1. O-terminated diamond (001) with a Ti₂Ga overlayer: ML-r2SCAN with HSE06 band edges (remark: this method failed a lab check) n-SBH 2.85 eV
2. Li₂CuP₄O₁₂ (P6̄2m), substitutional Mg on the Cu site: ML-HSE (remark: further charges may be stable) (+1/0) defect level above the top of the valence band 1.73 eV
3. Mg₄Zn₇Si₄ (I4/m): ML-r²SCAN predicted band gap 0.00 eV
4. Li3Zn2Ge2Sb3P2 (I212121): ML-r2SCANh ε(0) 15.6
5. amorphous 70.1ZrO₂·19.5Al₂O₃·10.4Y₂O₃: ML-r2SCAN+rVV10 (remark: a learned potential made the glass) formation energy -3.59 eV atom⁻¹
6. BaMgAu (P4/nmm): ML-r²SCAN plasma frequency ωp 3.91 eV
7. amorphous B35Te42As23: ML-r2SCAN+rVV10 (remark: a learned potential made the glass) formation energy 0.06 eV atom⁻¹
8. amorphous Ni49Si28Zr23 oxide: ML-r2SCAN with HSE06's shift (remark: a learned potential made the glass; this method failed a lab check) predicted Tauc gap 4.92 eV
9. Sc₆AsS₃ (C2/m), (110) surface: ML-r²SCAN surface energy σ 1.05 J/m^2
10. MgZn3S4 (P-43m), Li on Zn's site: ML-HSE (remark: further charges may be stable) (0/−1) defect level above the top of the valence band 0.35 eV
11. Ba0.5Ca0.5Zr0.25Sn0.75O3/Ba0.5Pb0.5HfO3 on SrTiO3(001): an ML model of a dielectric-dependent hybrid + spin-orbit coupling (remark: this method failed a lab check) VBO (Ba₀.₅Ca₀.₅Zr₀.₂₅Sn₀.₇₅O₃ relative to Ba₀.₅Pb₀.₅HfO₃) -1.26 eV
12. Zr₁₀Ru₃N₆ (I4/mmm), (100) surface: ML-r²SCAN work function φ 3.15 eV
13. TiTa5Mo4 (P4/mmm), (210) surface: ML-RPBE adsorption energy of atomic oxygen at the GGA-RPBE level -2.39 eV
14. Pt₅Al₈ (I4̄3m), Al vacancy hopping, path: the easiest: ML-r2SCAN on a learned potential's paths Em 0.73 eV
15. Fe₃NiAl₂ (P4/mmm), (100) surface: ML-r²SCAN surface energy σ 2.28 J/m^2
16. Ca₂Y₄Bi₃F₃ (C2/m): ML-r²SCAN bulk modulus K 57 GPa
17. Rb₂PdCl₂F₄ (Pnnm): ML-HSE predicted band gap 3.05 eV
18. two-layer Y₂Se₂S slab: ML-r2SCAN+rVV10 (remark: this method failed a lab check) energy per unit area required to separate the layers 0.279 J/m^2
19. amorphous Te69Zn18Ga13 oxide: ML-r2SCAN+rVV10 (remark: a learned potential made the glass) formation energy -1.27 eV atom⁻¹
20. corundum-structured Al₂O₃ (112̄0)–La (111) interface: ML-r2SCAN+rVV10 (remark: this method failed a lab check) reversible work per unit area to separate the interface into two free surfaces 1.77 J/m^2
21. Ga₀.₇₅In₀.₂₅As/GaP₀.₀₆₂₅As₀.₉₃₇₅ heterojunction grown on GaAs(001): ML-HSE06 + spin-orbit coupling (remark: this method failed a lab check) VBO (In₀.₂₅Ga₀.₇₅As relative to GaAs₀.₉₃₇₅P₀.₀₆₂₅) 0.13 eV
22. amorphous 32.6B₂O₃·55.1SiO₂·12.3Lu₂O₃: ML-r2SCAN+rVV10 (remark: a learned potential made the glass) formation energy -2.91 eV atom⁻¹
23. CoSi (110)/RhF₃ (011̄2): ML-r2SCAN+rVV10 with HSE06 band edges (remark: this method failed a lab check) n-SBH 1.49 eV
24. Hf₂Zn₃ (I4/mmm): ML-r²SCAN (remark: without LO-TO splitting) ω_max(Γ) 200 cm^-1